crystalline Pb3Ni/a-ZrO2
functional: ML-r2SCAN meta-GGA
remark: a learned potential made the glass; this method failed a lab check
effective work function: 4.12 eV

RhYO3 (R3c)
functional: ML-HSE06 hybrid DFT
formation energy: -2.26 eV per atom

Ba3Al2P4 (C2/c), interstitial P
functional: ML-HSE06 hybrid DFT
remark: further charges may be stable
transition level above valence band (0/-1): 0.86 eV

Zn6HfY2 (P6/mmm)
functional: ML-r2SCAN meta-GGA
bulk modulus: 88 GPa